Q: What does ML-r²SCAN give for SPt2InSi [P4/nmm]?
A: The cohesive energy with spin-orbit coupling is 4.6 eV/atom.

Q: What does ML-r²SCAN give for Zn2Pt4Ni3 [C2/m]?
A: The cohesive energy with spin-orbit coupling is 4.4 eV/atom.

Task: estimate the ML-r²SCAN result for NIr4Ge2 [P42/mnm].
Answer: cohesive energy with spin-orbit coupling 5.4 eV/atom

Q: What does ML-r2SCAN+rVV10 give for Ba2S4SbAs3 [P-4m2]?
A: The cohesive energy with spin-orbit coupling is 3.9 eV/atom.

Q: What does ML-r2SCAN+rVV10 give for the potassium strontium calcium nitride K2SrCaN2 [Pmc21]?
A: The cohesive energy with spin-orbit coupling is 3.1 eV/atom.

Task: estimate the ML-r²SCAN result for the hafnium telluride Hf5Te4 [P-62m].
Answer: cohesive energy with spin-orbit coupling 4.9 eV/atom

Task: estimate the ML-r²SCAN result for SnLiPdMg3Y3 [P-3m1].
Answer: cohesive energy with spin-orbit coupling 3.3 eV/atom

Q: What does ML-r²SCAN give for Sr3Ca6Si6Ir14Pt7 [P6/mmm]?
A: The cohesive energy with spin-orbit coupling is 5.6 eV/atom.

Q: What does ML-r²SCAN give for TiZrCo4 [F-43m]?
A: The cohesive energy with spin-orbit coupling is 5.0 eV/atom.

Q: What does ML-r²SCAN give for intermetallic Mo6CoIr5 [I-4]?
A: The cohesive energy with spin-orbit coupling is 6.1 eV/atom.

Q: What does ML-r2SCAN+rVV10 give for CrZnSbF6 [P3]?
A: The cohesive energy with spin-orbit coupling is 4.0 eV/atom.

Task: estimate the ML-r²SCAN result for the palladium bismuth telluride PdBiTe [Pm].
Answer: cohesive energy with spin-orbit coupling 3.0 eV/atom